The numbers that follow are not calculations or measurements: all are machine-learned estimates of what the specified method would give. Some random noise has been added.

Within the estimated HSE approximation, the complex binding energy (neutral defects, energy cost of separating the pair) for a complex of aluminum incorporated on the molybdenum sublattice and antimony incorporated on the molybdenum sublattice (AlMo–SbMo) in 2H-MoS2 (P63/mmc) takes the value 0.3 eV.
[estimated HSE] The association energy (> 0 is attractive) for neutral defects for the N_As–Na_i complex in cubic BAs is 1.8 eV.
The short answer is that the estimated HSE Eb for neutral pair from neutral constituents (positive means attraction) for the complex formed by Ru at an interstitial site and a Cl-on-O substitution in θ-aluminium oxide (C2/m, no. 12) is about -0.2 eV.
The short answer is that the estimated HSE pairwise binding energy for the nearest-neighbour configuration of one Cl atom adsorbed on the sheet and the Ca-on-Mo substitution in 1L-MoSe2 (remark: all defects neutral) is about 1.5 eV.
Turning to the complex formed by substitutional Ru on the B site and substitutional Bi on the N site in h-boron nitride, the estimated HSE binding energy (positive if they attract) (between neutral defects) amounts to 4.8 eV.
